ML-HSE06 on a learned potential's paths gives chlorine interstitial migration in La2CCl2 in P-3m1, #164 (ion charge: -1, path: the easiest) a migration barrier of 0.8 eV.
ML-r2SCAN+rVV10 predicts that the NbO(100)/CaMg2N2(0001) interface (remark: this method failed a lab check) has a W_sep of 2.1 J/m^2.
ML-r2SCAN+rVV10 gives O and W on each other's sites in Tm2W7S3O14 in C2 (charge: 0) a close anti-site pair energy of 8.7 eV.
ML-HSE06 with spin–orbit coupling predicts that In0.9375Ga0.0625As0.3125P0.6875/In0.4375Al0.5625As0.4375P0.5625, strained to InAs (001) (remark: this method failed a lab check) has a valence band offset of In0.9375Ga0.0625As0.3125P0.6875 with respect to In0.4375Al0.5625As0.4375P0.5625 of 0.1 eV.
ML-r²SCAN predicts that La5YMg2 in P-3m1 has a formation energy per atom of 0.0 eV/atom.
ML-r²SCAN gives Zr2Cu2Rh3 in I4/mmm, #139 an elastic shear modulus of 67 GPa.
ML-r2SCAN+rVV10 predicts that amorphous Ge3Te5Se2 (remark: a learned potential made the glass) has a density (d) of 5.1 g/cm³.
ML-r2SCAN+rVV10 with HSE06 band edges predicts that monolayer SnS2 on Pd(111) (remark: this method failed a lab check) has an n-type Schottky barrier height of 0.4 eV.
ML-r²SCAN predicts that FeCoNiIr in Pmmm has a plasma frequency ωp of 5.6 eV.
ML-r²SCAN predicts that MnSc2Al3 in P-62m, #189 has an elastic shear modulus of 65 GPa.
ML-r2SCAN with hybrid band edges predicts that amorphous Pr0.8Sc0.2O0.85Cu0.37 on GaN (remark: a learned potential made the glass; this method failed a lab check; 4f levels left out) has a conduction band offset of Pr0.8Sc0.2O0.85Cu0.37 with respect to GaN of 0.7 eV.
ML-r2SCAN+rVV10 with HSE06 band edges predicts that ZnSe(110) on LuNbO4(110) has a valence band offset of ZnSe with respect to LuNbO4 of 1.8 eV.
ML-r2SCAN+rVV10 gives amorphous Hf–Zn–W–Y–O (14.3 at.% Hf, 10.1 at.% Zn, 7.3 at.% W, 3.1 at.% Y and 65.2 at.% O) (remark: a learned potential made the glass) a formation energy of -2.9 eV/atom.
ML-HSE predicts that the (010) facet of MgNi4O5 in Immm, #71 (from the bulk band edges) has an ionization potential (IP) of 5.6 eV.
ML-r2SCAN+rVV10 gives Tl2SnS3 in Pnma, #62 a formation energy per atom of -0.5 eV/atom.
ML-r2SCAN+rVV10 gives C5H8N2O4S in P21/c a predicted VBM–CBM gap of 3.9 eV.